Properties predicted by machine learning for real and hypothetical materials (not calculations):

Within ML-DFT-PBEsol, the tetragonal KBaCu2Te4(116) surface (space group I4mm, no. 107) is found to have a surface formation energy of 0.36 J/m2.
Within ML-BEEF-vdW, on RPBE's structures, the cubic MnAg7(111) surface (space group Fm-3m, no. 225) is found to have an O adsorption energy (BEEF-vdW) of 0.65 eV.
amorphous tin-tellurium (8 at.% Sn and 92 at.% Te) was studied in ML-r²SCAN+rVV10 (remark: a learned potential made the glass), where its formation energy relative to the pure elements equals 0.09 eV atom⁻¹.
A neutral copper monovacancy (VCu) in monoclinic Cu2PtAu (space group Cm, no. 8) (Cu-rich) was studied in ML-DFT-r2SCAN, where its E_form equals 0.80 eV.
Dilute-limit Ru incorporation in ω-hafnium metal was studied in ML-DFT-r2SCAN, where its solution energy relative to the elemental solute equals 0.36 eV.
A neutral lanthanum monovacancy (VLa) in monoclinic La4Si3GeP8Pd16 (space group P21, no. 4) (La-rich) was studied in ML-DFT-r2SCAN, where its E_form equals 4.46 eV.
Within ML-DFT-r2SCAN, the trigonal MgAl2Sn2(01-12) surface (space group P-3m1, no. 164) is found to have a surface formation energy of 0.52 J/m2.
Within ML-DFT-r2SCAN, a neutral palladium monovacancy (VPd) in orthorhombic ZrPdGe (space group Pnma, no. 62) (Pd-rich) is found to have an E_form of 2.22 eV.
hexagonal Sr5Sb3H (space group P63/mcm, no. 193) was studied in ML-DFT-HSE06, where its ε_inf equals 8.7.
Within ML-DFT-PBEsol, trigonal Ac12Mg2Sc8Cd15In15 (space group P3m1, no. 156) is found to have an intrinsic resistivity at 300 K of 100 μΩ-cm.
monoclinic HfTaPt2Se4 (space group P2/c, no. 13) was studied in ML-DFT-r2SCAN, where its modulus of rigidity (G) equals 24.4 GPa.
Within ML-r²SCAN+rVV10, hexagonal Na15Si4Ge2 (space group P-6m2, no. 187) is found to have a modulus of rigidity (G) of 9.3 GPa.
Within ML-r²SCAN+rVV10, the cubic tricesium hexafluoroaluminate(210) surface (space group Fm-3m, no. 225) is found to have a surface formation energy of 0.37 J/m2.
Within ML-r²SCAN+rVV10, a neutral P vacancy in GePSe4 (space group P-1) (P-rich) is found to have an E_form of 1.83 eV.
Within ML-DFT-r2SCAN, dilute-limit Ti incorporation in fcc copper is found to have a solution energy relative to the elemental solute of 0.26 eV.
Within ML-DFT-r2SCAN, the (10-10) surface of In6PdGa2 (space group P-62m) is found to have a WF of 4.08 eV.
triclinic Tl3H19C20SCl6O6 (space group P-1, no. 2) was studied in ML-r²SCAN and r²SCAN+rVV10, where its static dielectric constant equals 5.53.
Within ML-r²SCAN+rVV10, monolayer arsenene on HfN(100) is found to have an unrelaxed W_sep of 1.71 J/m2.
the orthorhombic Y4SiN4(130) surface (space group Cmcm, no. 63) was studied in ML-DFT-r2SCAN, where its WF equals 2.33 eV.
Within ML-DFT-r2SCAN, LiCr2N3 (space group P-3m1) is found to have an E_f of -0.64 eV atom⁻¹.
Within ML-DFT-r2SCAN, the orthorhombic ZnMnSb3(111) surface (space group Pbcm, no. 57) is found to have a WF of 4.45 eV.
monoclinic europium(III) molybdate (space group C2/c, no. 15) was studied in ML-DFT-r2SCAN, where its predicted bandgap equals 0.48 eV.
zirconium-iron metallic glass (67 at.% Zr and 33 at.% Fe) was studied in ML-DFT-r2SCAN (remark: a learned potential made the glass), where its density (d) equals 6.87 g/cm3.
hexagonal CoMo3Te2I6 (space group P-6m2, no. 187) was studied in ML-r²SCAN+rVV10 (remark: without LO-TO splitting), where its maximum zone-center phonon frequency (no LO-TO splitting) equals 265 cm-1.
Within ML-DFT-r2SCAN, crystalline HfTi/a-HfO2, interfacial oxygen 2 nm⁻² (remark: a learned potential made the glass) is found to have a rigid work of separation of 4.06 J/m2.
Within ML-DFT-r2SCAN, the orthorhombic Y5Mg4(100) surface (space group Cmce, no. 64) is found to have a WF of 3.21 eV.
Tl3TcIr3OF12 (space group P212121) was studied in ML-DFT-r2SCAN, where its static dielectric constant equals 11.9.
Within ML-DFT-r2SCAN, BaTi/a-ZrO2, interfacial oxygen 4.5 nm⁻² (remark: a learned potential made the glass) is found to have a rigid work of separation of 3.33 J/m2.
the AlAsP (56.25% P)–Ge heterointerface (substrate: GaAs0.125P0.875(001)) was studied in ML-HSE06 with spin–orbit coupling (remark: this method failed a lab check), where its VBO (first layer relative to the second layer) equals -1.61 eV.
MgLa2ZnO5 (space group I4/mcm) was studied in ML-r²SCAN+rVV10, where its modulus of rigidity (G) equals 67 GPa.
Within ML-r²SCAN+rVV10, a neutral Ag vacancy in AgBaSbP3 (space group Imm2) (Ag-rich) is found to have an E_form of 0.62 eV.
a-Ta20.1Y9.3Si6.4O38.5N25.7 was studied in ML-DFT-r2SCAN (remark: a learned potential made the glass), where its predicted electronic gap counting tail states equals 2.69 eV.